Approximate values from a learned model for materials that may not exist (not first-principles results):

compound; symmetry; theory; result
Y4GeSe7; Cm; ML-r²SCAN+rVV10; shear modulus 30.8 GPa
Si0.06Sb0.05Te0.07Se0.2S0.62 glass; -; an ML model of a learned potential; density 2.95 g/cm³
Cs4RbK3H8; R-3m; ML-r²SCAN+rVV10; hole mass 0.97 m_e
MgScInSe4; Cc; ML-r²SCAN+rVV10; electron effective mass 0.46 electron masses